# Neural-network predictions for materials that may not exist (not first-principles results)

| formula | symmetry | system | functional | remark | result |
|---|---|---|---|---|---|
| tetragonal AlAsO₄ (aluminum arsenate) | No. 109 | - | ML-r2SCAN, quasi-harmonic to first order | - | mean linear thermal expansion at 300 K by r2SCAN 5.9 10⁻⁶/K |
| amorphous Hf49Zr35Zn13Al3 oxide | - | - | ML-r2SCAN+rVV10 | a learned potential made the glass | Young's modulus 140 GPa |
| PbZrₓTi₁₋ₓO₃ (x = 0.25)–SrHfₓSn₁₋ₓO₃ (x = 0.75) heterointerface grown on SrSnO₃(001) | - | - | an ML model of a dielectric-dependent hybrid + SOC | this method failed a lab check | hole barrier from the first layer into the second 1.54 eV |
| triclinic Li₄Ni₂Si₃O₁₀ | No. 2 | - | ML-r2SCAN+U | - | shear modulus 52 GPa |
| cubic Cs₆SrYICl₁₀ | No. 225 | - | ML-HSE06 hybrid DFT | - | estimated band gap 5.69 eV |
| cubic Co₂VGa(311) surface | No. 225 | - | ML-RPBE | - | adsorption energy of S by RPBE -2.73 eV |
| β-Al0.25In0.5Ga1.25O3/β-Al0.75In0.5Ga0.75O3 on β-Al0.25Ga1.75O3(−201) | - | - | an ML model of a dielectric-dependent hybrid + SOC | this method failed a lab check | hole barrier from the first layer into the second 0.08 eV |
| fcc copper | - | Te in dilute solid solution | ML-r2SCAN meta-GGA | - | heat of solution from its element 1.29 eV |
| monoclinic BaGeV₂O₈ | No. 12 | - | ML-r2SCAN meta-GGA | - | formation energy -2.60 eV per atom |
| orthorhombic Na₃NO₄ (sodium orthonitrate) | No. 61 | - | ML-r2SCAN meta-GGA | - | electronic permittivity 2.30 |
| Si–In₀.₃₁₂₅Al₀.₃₁₂₅Ga₀.₃₇₅P₀.₈₇₅Sb₀.₁₂₅ heterointerface grown on Si₀.₃₇₅Ge₀.₆₂₅(001) | - | - | ML-HSE06 + SOC | this method failed a lab check | hole barrier from the first layer into the second -0.03 eV |
| hexagonal Mg₃Pb(21-30) surface | No. 194 | - | ML-r2SCAN meta-GGA | - | surface energy 0.52 J/m² |